Neural-network predictions.

Compound; Space group; Case; Theory; Remark; Result
GaN–amorphous Ga0.5Ti0.5O1.5N0.17 interface; -; -; ML-r²SCAN with hybrid band edges; "a learned potential made the glass; this method failed a lab check"; ΔE_c (Ga0.5Ti0.5O1.5N0.17 relative to GaN) 0.96 eV
YAu contact to CdTe(001); -; -; ML-r²SCAN with HSE06 band edges; this method failed a lab check; φ_Bn 0.07 eV
Cd0.4375Zn0.5625Se/In0.8125Al0.1875As0.75P0.25 heterojunction grown on InP(001); -; -; ML-HSE06 + SOC; this method failed a lab check; conduction band offset ΔE_c (positive if lower in Zn0.5625Cd0.4375Se) -0.08 eV
SnGeS4; P21/c, monoclinic; (0 1 0) facet; ML-DFT-r2SCAN; -; ionization potential 6.71 eV
ZrCr2 contact to SiGe(001); -; -; ML-r²SCAN with HSE06 band edges; this method failed a lab check; φ_Bn 0.52 eV
crystalline Al3Ta on an amorphous HfO2 substrate; -; -; ML-DFT-r2SCAN; "a learned potential made the glass; this method failed a lab check"; effective workfunction Φ_eff 3.63 eV
sodium tin sulfide (NaSnS4); P21/c, monoclinic; -; ML-r²SCAN+rVV10; -; shear modulus μ 15.4 GPa
AsAlS3; P21/c; -; ML-r²SCAN+rVV10; -; predicted energy gap 2.49 eV
Ni3Mn3Ti4Hf2C2; P321, trigonal; (0001) facet; ML-RPBE; -; E_ads of OH (RPBE) -1.80 eV
Pt5Se4(001) contact on Mg4Nb2O9(0001); -; -; ML-r²SCAN+rVV10 with HSE06 band edges; this method failed a lab check; φ_Bn 3.43 eV
Cu3Cr2LiBa4F18; I41/amd, tetragonal; -; ML-r²SCAN+U; -; effective mass of holes 16.2 m_e
gallium tungsten nitride (Ga3WN5); R3m, rhombohedral; (11-20) facet; ML-DFT-r2SCAN; -; ionization potential 5.28 eV
Pt2SeS; Pba2, orthorhombic; -; ML-r²SCAN+rVV10; -; effective mass of holes 0.88 m_e
bismuth hafnium tin oxide (BiHfSnO6); P42nm, tetragonal; -; ML-DFT-HSE06; -; predicted energy gap 0.04 eV
lanthanum zinc arsenide (La2ZnAs4); I-4m2, tetragonal; -; ML-DFT-r2SCAN; -; shear modulus μ 40.8 GPa
Ti-Al-Fe-Ir compound Ti2Al3Fe3Ir4; Pmmm, orthorhombic; -; ML-DFT-r2SCAN; -; B_0 213 GPa